{"compound": "(001) Nd2Mo4O15 surface", "space_group": "No. 2", "method": "ML-RPBE", "DFT-RPBE CH3 adsorption energy [eV]": 1.13}
{"compound": "dehydrated hemimorphite (Zn4Si2O7(OH)2)", "method": "ML-r²SCAN0", "predicted band gap [eV]": 6.23}
{"compound": "a-Ta0.48Nb0.37Al0.15O2.35", "method": "ML-r²SCAN with HSE06's shift", "remark": "a learned potential made the glass; this method failed a lab check", "predicted Tauc gap [eV]": 4.40}
{"compound": "P6_3/mmc Ti2AlC(0001)/P6_3mc BeO(11-20) stack", "method": "ML-r²SCAN+rVV10 with HSE06 band edges", "remark": "this method failed a lab check", "n-type Schottky barrier [eV]": 4.44}